Values estimated by a neural network.

crystal	symmetry	case	theory	remark	result
cubic cesium hexachlorostannate (100)/cubic carbon (111) interface	-	-	ML-r²SCAN+rVV10	this method failed a lab check	ideal work of separation (W_sep) 0.30 J m⁻²
Mo2NI9	P21/c	H_i center	an ML model of the study of a defect (r²SCAN+rVV10, against HSE06's band edges, with one trapped carrier's self-interaction removed)	further charges may be stable	defect formation energy E_f (EF at midgap, most favorable chemical potentials) 0.87 eV
RbSbO3	P6322	(11-20) surface	ML-r2SCAN	-	ionization energy 5.67 eV
film of cobalt aluminide (110) on cubic perovskite-type potassium magnesium fluoride (110)	-	-	ML-r²SCAN+rVV10 with HSE06 band edges	-	electron injection barrier 3.28 eV
Ta9Rh8CuSi2Ge7	I-4m2	temperature: 300	ML-r2SCAN	-	lattice contribution to the thermal conductivity at 300 K (directional average, single isotope per element, r2SCAN + BTE) 21.2 W/(m K)
FeAlB2As4O16	I-4	-	ML-r²SCAN+U and HSE06	-	static dielectric constant 5.42
amorphous Al72Sr16Se12 oxynitride with 5% N	-	-	ML-r²SCAN with HSE06's shift	a learned potential made the glass; this method failed a lab check	predicted optical gap E_opt from Tauc extrapolation 4.93 eV
Al0.75Ga0.25As/In0.4375Al0.5625As on InP(001)	-	-	ML-HSE06 + spin-orbit coupling	this method failed a lab check	ΔEc (second layer relative to the first layer) -0.10 eV